formula	symmetry	case	functional	remark	result
Tl2C2O4	P21/c	N substituting for O (NO), growth conditions most conducive to defect formation	ML-r2SCAN with HSE06 band edges	further charges may be stable	defect formation energy E^f for a mid-gap Fermi level 2.36 eV
Be4GaSiN5	Fm-3m	Al substituting for Ga (AlGa), growth conditions most conducive to defect formation	ML-r2SCAN with HSE06 band edges	further charges may be stable	defect formation energy E^f for a mid-gap Fermi level -0.17 eV
Cd3Se2S	Cc	Cl on Se's site	an ML model of the study of a defect (r2SCAN+rVV10, against HSE06's band edges)	further charges may be stable	energy of formation of the defect with the Fermi energy at the gap centre, in the growth limit that favours it -0.16 eV
GaSb	F-43m	Si substituting for Ga (SiGa), growth conditions most conducive to defect formation	ML-r2SCAN+rVV10 with HSE06 band edges	further charges may be stable	defect formation energy E^f for a mid-gap Fermi level 0.77 eV
Ca2PF	P321	interstitial F (F_i), growth conditions most conducive to defect formation	ML-r2SCAN with HSE06 band edges	further charges may be stable	defect formation energy E^f for a mid-gap Fermi level 0.72 eV
BaSnO3	C2/m	O vacancy, in the growth that favours it most	ML-r2SCAN with HSE06 band edges	further charges may be stable	defect formation energy E^f for a mid-gap Fermi level -0.13 eV
In3AlP4	P-43m	Y substituting for In (YIn), growth conditions most conducive to defect formation	ML-r2SCAN with HSE06 band edges	further charges may be stable	defect formation energy E^f for a mid-gap Fermi level 1.71 eV
monoclinic CaGa2O4	-	Cu substituting for Ca (CuCa), growth conditions most conducive to defect formation	ML-r2SCAN with HSE06 band edges	further charges may be stable	defect formation energy E^f for a mid-gap Fermi level 1.11 eV
C9H6Cl4N4O2	P-1	interstitial Cu atom (Cu_i), growth conditions most conducive to defect formation	ML-r2SCAN with HSE06 band edges	further charges may be stable	defect formation energy E^f for a mid-gap Fermi level 1.66 eV
BiSb7Te12	C2/m	Sn substituting for Sb (SnSb)	an ML model of the study of a defect (r2SCAN+rVV10, against HSE06's band edges)	further charges may be stable	energy of formation of the defect with the Fermi energy at the gap centre, in the growth limit that favours it -0.22 eV
Rb2Y2B2TeO10	P21/c	interstitial H, in the growth that favours it most	ML-r2SCAN with HSE06 band edges	further charges may be stable	defect formation energy E^f for a mid-gap Fermi level 0.72 eV